Calculated results with some random noise added

HfZrO4 (Pc), vacancy of O next to a vacancy of Zr, an ordered alloy by approximate HSE06 (remark: the host may rearrange around v_O–v_Zr(0)) => ε(0/-2) − E_V 2.11 eV
wurtzite ZnO, copper substituting for zinc by approximate HSE06 (remark: at or just beyond a band edge in HSE06) => location of ε(0/-1) above the valence band edge 2.41 eV
m-HfO2, Ti replacing a Hf atom beside Mg replacing a Hf atom by approximate HSE06 (remark: Mg_Hf–Ti_Hf(-4) may not be converged) => transition level above valence band (-3/-4) 6.19 eV
rhombohedral perovskite LaAlO3, empty La lattice site in the first coordination shell of Hf substituting for Al by approximate HSE06 (remark: the host may rearrange around Hf_Al–v_La(+2); a lower state of Hf_Al–v_La(+2) may be missing; the host may rearrange around Hf_Al–v_La(0)) => energy of the +2/0 transition above the valence band top 0.26 eV